Rough figures, taken from calculations and perturbed at random

Task: estimate the approximate HSE06 result for Pt migration by the interstitial mechanism in SiC in P63mc (4H, charge +2).
Answer: migration barrier within the (0 0 1) plane 1.62 eV

Task: estimate the approximate HSE06 result for the Zn-vacancy pair (Zn_Cu–Vac_O) in cuprite Cu2O.
Answer: acceptor level (0/-1) above Ev 2.24 eV

Q: What does approximate HSE06 give for the Al-C pair (Al_Ga–C_Ga) in GaN?
A: The Eb for neutral defects (energy cost of separating the pair) is -0.14 eV.

Q: What does approximate HSE06 give for diffusion of interstitial Sn in AlN (q = 0) (remark: r2SCAN's barrier changed by +0.33 eV from the smaller supercell to the larger, so it may not be converged in the cell's size)?
A: The migration barrier within the (0 0 1) plane is 1.57 eV.

Task: estimate the approximate r²SCAN result for Ni-vacancy-assisted migration of Ni-site Pd in orthorhombic NiSi in Pnma.
Answer: 3D migration barrier 2.6 eV

Task: estimate the approximate HSE06 result for the N-N pair (N_O–N_O) in C-type Y2O3 (remark: N_O–N_O(+4) may not be converged; the host may rearrange around N_O–N_O(+4)).
Answer: transition level (+4/+3) above Ev 0.66 eV

Task: estimate the approximate HSE06 result for the Sn-H pair (Sn_C–H_i) in C in Fd-3m.
Answer: Eb for Fermi energy at the valence band edge (energy cost of separating the pair) 1.21 eV

Q: What does approximate HSE06 give for the Si-Si pair (Si_In–Si_In) in CuAu-I ordered InGaAs2 (ordered alloy structure)?
A: The Eb for Fermi energy at the conduction band edge (energy cost of separating the pair) is -0.52 eV.